# Neural-network predictions for known or invented materials (not calculations)

| compound | functional | remark | Ev(first layer) - Ev(second layer) [eV] |
|---|---|---|---|
| KNbO3/LaAlxIn1−xO3 (x = 0.5) interface on BaSnO3(001) | an ML model of a dielectric-dependent hybrid+SOC | this method failed a lab check | 0.4 |